AgSbSe₃ in Pmm2 | ML-r²SCAN+rVV10 | E_coh (SOC): 2.83 eV/atom
MgAu2Zn4 in R-3m | ML-r²SCAN | E_coh (SOC): 2.39 eV/atom
Cu₆Zn₃Sn₃Se₄S₈ in Cm | ML-r²SCAN | E_coh (SOC): 3.43 eV/atom
Hf₃MnIrCaAl₃ in P-6 | ML-r²SCAN | E_coh (SOC): 4.99 eV/atom
Ta₁₀Nb₁₂InGa in P4₂/mmc | ML-r²SCAN | E_coh (SOC): 6.57 eV/atom
PdAg2Au4 in Cmmm | ML-r²SCAN | E_coh (SOC): 3.46 eV/atom
TlCa₂TaO₆ in I4/m | ML-r²SCAN | E_coh (SOC): 5.65 eV/atom
HfCrC in C2/m | ML-r²SCAN | E_coh (SOC): 6.20 eV/atom
RhIr₃ZnC₃ in Pmmm | ML-r²SCAN | E_coh (SOC): 5.92 eV/atom
BiYO₃ in C2/c | ML-r²SCAN | E_coh (SOC): 5.33 eV/atom
Nb₂Pt₅Mg in Pbam | ML-r²SCAN | E_coh (SOC): 5.78 eV/atom
Ba₂VIn₆ in P-3m1 | ML-r²SCAN | E_coh (SOC): 2.85 eV/atom
Y₄Bi₃Sb in Cmmm | ML-r²SCAN+rVV10 | E_coh (SOC): 4.46 eV/atom
ScAu₈ in I4/mmm | ML-r²SCAN | E_coh (SOC): 3.90 eV/atom
V₅Pt₂Sr in I4/mcm | ML-r²SCAN | E_coh (SOC): 4.77 eV/atom
La10Y5NbW3 in Cmmm | ML-r²SCAN | E_coh (SOC): 4.52 eV/atom
Sc₅In₁₅Ge₂₀I₁₂ in C2/m | ML-r²SCAN+rVV10 | E_coh (SOC): 3.38 eV/atom
NaLiPb₂Cl₆ in R3 | ML-r²SCAN+rVV10 | E_coh (SOC): 3.04 eV/atom
Ba3MgAs2O9 in P-3m1 | ML-r²SCAN | E_coh (SOC): 5.00 eV/atom
Rb₂SnP₂ in Ibam | ML-r²SCAN+rVV10 | E_coh (SOC): 2.90 eV/atom
Ta₅Pt₂In in P-6m2 | ML-r²SCAN | E_coh (SOC): 6.62 eV/atom
Ba₂ScIr₂Ga in Ibam | ML-r²SCAN | E_coh (SOC): 4.44 eV/atom
Sc3Au4Zn2Mg2 in P-3m1 | ML-r²SCAN | E_coh (SOC): 3.62 eV/atom
PdFeIr₆ in P4/mmm | ML-r²SCAN | E_coh (SOC): 5.87 eV/atom
Zr₄FeCu₃ in Pmm2 | ML-r²SCAN | E_coh (SOC): 4.93 eV/atom
Ca₂NiRhSn₂ in Ibam | ML-r²SCAN | E_coh (SOC): 3.92 eV/atom
Rh₂RuTe₆ in Pnma | ML-r²SCAN+rVV10 | E_coh (SOC): 3.86 eV/atom
Ca₃Te₂I in C2/m | ML-r²SCAN+rVV10 | E_coh (SOC): 3.73 eV/atom
YLuO₄ in I4₁/a | ML-r²SCAN | E_coh (SOC): 6.57 eV/atom
NbAl₆Ga₂IrPt in F-43m | ML-r²SCAN | E_coh (SOC): 4.68 eV/atom
Bi₅Sn₃O in P6₃/mcm | ML-r²SCAN | E_coh (SOC): 2.48 eV/atom
Hf₂In₆Co₂Si₂Au in P4/mbm | ML-r²SCAN | E_coh (SOC): 3.80 eV/atom